Surrogate-model predictions

compound & method & remark & result \\
\hline
BaNb4O6(100)/Hf(0001) & surrogate r²SCAN+rVV10 & - & work of separation (WoS) 3.58 J/m2 \\
MgSe2(100)/RuSi(100) & surrogate r²SCAN+rVV10 & - & work of separation (WoS) 1.67 J/m2 \\
Pnma Pt2Ge3(001) on P-3m1 MgI2(0001) & surrogate r²SCAN+rVV10 & this method failed a lab check: work of separation & work of separation (WoS) 0.26 J/m2 \\
Pm-3m ScAl3(110) on I4/mmm Bi2O2Se(103) & surrogate r²SCAN+rVV10 & this method failed a lab check: work of separation & work of separation (WoS) 2.16 J/m2 \\
LaS(100)/YCuO2(11-20) & surrogate r²SCAN+rVV10 & this method failed a lab check: work of separation & work of separation (WoS) 1.49 J/m2 \\
P6/mmm HfB2(0001) on Fm-3m Li2O(111) & surrogate r²SCAN+rVV10 & this method failed a lab check: work of separation & work of separation (WoS) 1.79 J/m2 \\
WN(10-10)/cubic HfO2(111) & surrogate r²SCAN+rVV10 & this method failed a lab check: work of separation & work of separation (WoS) 0.83 J/m2 \\
SrSn(111)/CuAl(001) & surrogate r²SCAN+rVV10 & - & work of separation (WoS) 1.8 J/m2 \\
ZrSi2(001)/Ti3Al(10-10) & surrogate r²SCAN+rVV10 & - & work of separation (WoS) 3.85 J/m2 \\
Pb(111)/LiAlO2(100) stack & surrogate r²SCAN+rVV10 & this method failed a lab check: a work of adhesion's change between two substrates & interfacial cleavage energy 0.35 J/m2 \\
P4/mmm TiAl(001) on Pm-3m NdZn(111) & surrogate r²SCAN+rVV10 & - & work of separation (WoS) 3.19 J/m2 \\
I4/mcm Fe2B(101) on Fddd TiSi2(010) & surrogate r²SCAN+rVV10 & - & work of separation (WoS) 3.35 J/m2 \\
Yb(110)/FeRh(110) & surrogate r²SCAN+rVV10 & - & work of separation (WoS) 2.12 J/m2 \\
Fm-3m Rb2S(110) on Pm-3m PbTiO3(110) & surrogate r²SCAN+rVV10 & - & work of separation (WoS) 0.93 J/m2 \\
Li3Sb(100)/tetragonal GeO2(100) & surrogate r²SCAN+rVV10 & - & work of separation (WoS) 1.2 J/m2 \\
Hf(0001)/Cu2CdSnS4(001) & surrogate r²SCAN+rVV10 & this method failed a lab check: work of separation & work of separation (WoS) 3.09 J/m2 \\
BaMoO3(100)/Pd20Te7(01-12) & surrogate r²SCAN+rVV10 & - & work of separation (WoS) 1.49 J/m2 \\
Ti5Te4(100)/SrMoO4(112) & surrogate r²SCAN+rVV10 & this method failed a lab check: work of separation & work of separation (WoS) 0.38 J/m2 \\
TaN(11-20) (P-62m)/ErSb(100) & surrogate r²SCAN+rVV10 & - & work of separation (WoS) 1.35 J/m2 \\
Pnma PtGe(001) on R32 Ni3Se2(10-11) & surrogate r²SCAN+rVV10 & - & work of separation (WoS) 1.27 J/m2 \\
TiAl(101)/Si-terminated Mo3Si(110) stack & surrogate r²SCAN+rVV10 & this method has passed no lab check, and failed one on pairs that react & interfacial cleavage energy 3.56 J/m2 \\
TiB2(10-12)/InTaO4(11-1) & surrogate r²SCAN+rVV10 & this method failed a lab check: work of separation & work of separation (WoS) 2.24 J/m2 \\
Pd3Te2(010)/WC(10-11) & surrogate r²SCAN+rVV10 & - & work of separation (WoS) 3.13 J/m2 \\
hexagonal C(0001)/Ru(0001) & surrogate r²SCAN+rVV10 & - & work of separation (WoS) 0.57 J/m2 \\